Source of all values: a machine-learned model estimating the named method's output, not calculations or measurements. Some random noise has been added.

The ML-r2SCAN prediction for the segregation energy per atom (most stable interface position minus a position inside the semiconductor) of an interface between Ta2AlC and Si(001) containing one Se atom in place of a host Si atom (remark: an idealized interface) is -1.7 eV.
We report the ML-r2SCAN segregation energy (best interface site versus semiconductor bulk, negative values favour pile-up) for an interface between Zr6FeAl2 and Si(001) containing substitutional In on the Si site (remark: an idealized interface) as about -1.31 eV.
The ML-r2SCAN functional places the bulk-to-interface transfer energy (dopant energy at the best interface site minus that in the semiconductor) for interstitial Ag at the boundary between Si(111) and a film of Yb3Ge5 (remark: an idealized interface) at -0.3 eV.
With exchange and correlation described by ML-r2SCAN, the segregation energy (best interface site versus semiconductor bulk, negative values favour pile-up) for one Mn atom in an interstitial position at the Si(111) face beneath a layer of YPb2 (relaxed from COD 1523371) (remark: an idealized interface) is -0.9 eV.
The ML-r2SCAN data give the bulk-to-interface segregation energy for one N atom in place of a host Si atom in the interfacial region of NiGa/SiGe(110) (remark: an idealized interface) as -1.9 eV.
For the As-on-Si substitution at the interface of Si(001) with an overlayer of Na (remark: an idealized interface), the ML-r2SCAN segregation energy (best interface site versus semiconductor bulk, negative values favour pile-up) is -1.9 eV.
ML-r2SCAN predicts the segregation energy (energy change on moving the dopant from inside the semiconductor to its most stable interface site) for the YGa6/Si(001) interface with the Cu_i defect (remark: an idealized interface) to be -1.0 eV.
When the F interstitial at the junction of Hf3Si2 and Si(111) (remark: an idealized interface) is treated with ML-r2SCAN, the bulk-to-interface transfer energy (dopant energy at the best interface site minus that in the semiconductor) is -1.46 eV.
Property: interfacial dopant segregation energy; system: Mn at an interstitial site sitting between the Zr2Si (relaxed from COD 2310931) film and the Si(111) surface (remark: an idealized interface); ML-r2SCAN value: -1.6 eV.
The table lists the ML-r2SCAN segregation energy (energy change on moving the dopant from inside the semiconductor to its most stable interface site) for an interface between YIr2 and Ge(110) containing a single Fe interstitial (remark: an idealized interface) as -2.3 eV.
At the ML-r2SCAN level, the minimum segregation energy (interface minus semiconductor interior, at the most favourable site) for C on the Si sublattice sitting between the amorphous SiO2 film and the Si(001) surface (remark: an idealized interface; a learned potential made the glass) is -1.2 eV.
The ML-r2SCAN functional places the segregation energy (negative when the best interface site is more stable than a site inside the semiconductor) for substitutional In where HfGe meets SiGe(001) (remark: an idealized interface) at -0.5 eV.
In the ML-r2SCAN description of the Ru_i defect at the buried interface of CoSi-covered Ge(001) (remark: an idealized interface), the best-site segregation energy (interface minus semiconductor interior) is -2.9 eV.
